Surrogate-model predictions

With estimated r2SCAN+rVV10, we obtain for a Nb$_{5}$B$_{6}$(010) (Cmmm)/Cr(111) (Im-3m) stack a work of separation of 4.14 J/m².

Calculations on P42/mnm SnO2(110) on Fddd RuAl2(111) with estimated r2SCAN+rVV10 yield a work of separation of 2.5 J/m².